Neural-network predictions for real and hypothetical materials

Within ML-r²SCAN+rVV10, Cs3Nb2Si3Ag3S15 (space group C2) is found to have a valence-band hole effective mass of 3.8 m_e. Within ML-DFT-r2SCAN, ZnCd3Te4 (space group P-43m) is found to have a valence-band hole effective mass of 0.58 m_e. Within ML-r²SCAN+rVV10, GaSn4P5 (space group R3m) is found to have a valence-band hole effective mass of 0.41 m_e. Within ML-DFT-r2SCAN, BaB2Se4 (space group Cccm) is found to have a valence-band hole effective mass of 0.77 m_e.